Surrogate-model predictions

Calculations on an extra, interstitial manganese atom beside beryllium substituting for gallium in wurtzite GaN with ML-HSE06 yield a binding energy (positive if they attract) (between neutral defects) of 3.4 eV.

Calculations on I on the O site paired with a O vacancy carrying total charge -1 in ZrO2 (monoclinic) with ML-r2SCAN yield a rate-limiting migration barrier of 3.22 eV.

With ML-estimated HSE06, we obtain for interstitial Ni with F on the O sublattice as its nearest neighbour in HfO2 [Pca21] (remark: shallow levels aren't counted) a (+2/+1) level measured from the valence band maximum of 2.98 eV.

With ML-HSE06, we obtain for In on C's site next to O on C's site in 3C-SiC a binding energy in the neutral charge state of 2.25 eV.

With estimated HSE06, we obtain for a complex of B in place of one Zn atom and a vacancy on the Zn site in InGaZnO4 [P2/m] (an ordered alloy) (remark: shallow levels aren't counted) a ε(+2/-1) referenced to the valence band edge of 0.94 eV.

Calculations on Te occupying one O site with substitutional S on the O site as its nearest neighbour in β-Ga2O3 with surrogate HSE06 yield a Fermi-level-dependent binding energy at the host's own trapped hole's level of -2.94 eV.

Calculations on a complex of a cobalt interstitial and a lithium interstitial in diamond cubic Si [Fd-3m] with ML-HSE06 yield a binding energy (attraction positive) for Co_i(+1) + Li_i(+1) → Co_i–Li_i(+2) of -0.28 eV.

Calculations on Fe in place of one Al atom paired with Ti at an Al site in alpha-Al2O3 [R-3c] with ML-estimated HSE06 (remark: shallow levels aren't counted) yield a -1/-2 level relative to the VBM of 6.75 eV.